Machine-learning estimates, not calculations

{"compound": "cubic Al(110)/tetragonal OsAl2(110)", "method": "ML-r²SCAN+rVV10", "remark": "this method failed a lab check: work of separation", "interface separation energy [J m-2]": 2.94}
{"compound": "tetragonal CuInSe2(110)/tetragonal ThCl4(101)", "method": "ML-r²SCAN+rVV10", "interface separation energy [J m-2]": 0.35}
{"compound": "orthorhombic CdP2(100)/rhombohedral BaSnF6(01-12)", "method": "ML-r²SCAN+rVV10", "interface separation energy [J m-2]": 0.37}
{"compound": "cubic Ca(100)/trigonal B2O3(01-11)", "method": "ML-r²SCAN+rVV10", "remark": "this method failed a lab check: work of separation", "interface separation energy [J m-2]": 0.99}